In place of calculations or measurements, all entries below give a machine-learned model's estimate of what the named method would yield. Some random noise has been added.

Note on the Mo_i defect at the buried interface of Cd (hcp)-covered Si(110) (remark: an idealized interface): segregation energy (minimum dopant energy over interface sites minus its energy within the semiconductor) with estimated r2SCAN is -0.9 eV.
The defect-pair binding energy (all species neutral, positive for attraction) for substitutional Ta on the Si site adjacent to the Cd-on-Si substitution in Si, according to estimated HSE06, is 1.14 eV.
In this work, the interfacial dopant segregation energy for the amorphous TaYO4/Si(001) interface with the S_Si substitutional defect (remark: an idealized interface; a learned potential made the glass) at the estimated r2SCAN level is -1.5 eV.
According to estimated HSE06, the neutral-pair binding energy (positive when the pair is more stable than its separate neutral parts) for a single C atom replacing Si in the first coordination shell of substitutional Ag in silicon equals 0.6 eV.
Using estimated HSE06, we find that the binding energy (drop in energy from two distant neutral defects to one neutral pair) for Be on the Ge sublattice immediately neighbouring the Ag_i defect in rutile GeO2 is 5.5 eV.
In the estimated HSE06 description of the Bi_O substitutional defect in the first coordination shell of a single Fe atom replacing Hf in HfSiO4, the binding energy (energy released when two neutral defects form a neutral pair) is about 6.23 eV.
We report the estimated r2SCAN interface segregation energy (referenced to the dopant inside the semiconductor, negative if the best interface site attracts it) for substitutional N at the interface of YIn on Si(111) (remark: an idealized interface) as about -1.58 eV.
For reference, the estimated HSE06 total association energy (energy released when the vacancy and all dopants come together, all species neutral) for a monovacancy with two Mg and two Te substituted in its first shell in silicon is about 8.94 eV.
